Neural-network predictions (not calculations):

Crystal; Space group; Method; Result
triclinic Ba4Ni2Au; P1; ML-r2SCAN; ω_p 1.48 eV
orthorhombic Ca6NiSb12Ir13Pd3; Cmmm; ML-r2SCAN; ω_p 2.69 eV
tetragonal WNi12Sn3; P4/mmm; ML-r2SCAN; ω_p 2.29 eV
tetragonal Ca5Si2As; I4/mcm; ML-r2SCAN; ω_p 0.47 eV
YAu7Al5; Imm2; ML-r2SCAN; ω_p 4.16 eV
hexagonal TbZn2Ga4Pt2; P63/mmc; ML-r2SCAN; ω_p 4.69 eV
tetragonal Hf2GaTaN; P4/mmm; ML-r2SCAN; ω_p 4.28 eV
TiAl4Zn4Ru3; P4/mmm; ML-r2SCAN; ω_p 3.78 eV
monoclinic Sr3CaTi8B12; C2/m; ML-r2SCAN; ω_p 2.34 eV
YPtCuSi2; P4/nmm; ML-r2SCAN; ω_p 5.18 eV
monoclinic Mg2PdAlO6; P21/c; ML-r2SCAN; ω_p 1.28 eV
cubic SrNiH3; Pm-3m; ML-r2SCAN; ω_p 5.19 eV
Pd3Zn23; Pm; ML-r2SCAN; ω_p 5.84 eV
orthorhombic Tm8RuAs2; Immm; ML-r2SCAN; ω_p 2.12 eV
triclinic AcSc2NbInGe3B8; P1; ML-r2SCAN; ω_p 2.95 eV
hexagonal Sc5P3; P63/mcm; ML-r2SCAN; ω_p 2.39 eV
La2Pd3Al2; Cmcm; ML-r2SCAN; ω_p 2.88 eV
hexagonal BaLaPd8B2; P6/mmm; ML-r2SCAN; ω_p 3.42 eV
tetragonal Zn4Al5; I4/mmm; ML-r2SCAN; ω_p 9.91 eV
YPt3Zn2; P63/mmc; ML-r2SCAN; ω_p 4.84 eV
tetragonal Y4CrHgRuW5; I4/mmm; ML-r2SCAN, from the Fermi surface; average unscreened plasma frequency 3.19 eV
tetragonal CuTh4Se3; I4/mmm; ML-r2SCAN+rVV10; ω_p 3.34 eV
monoclinic TiW3Si2; C2/c; ML-r2SCAN; ω_p 2.70 eV
triclinic La2HfSc2Ir5Pb5; P1; ML-r2SCAN; ω_p 2.04 eV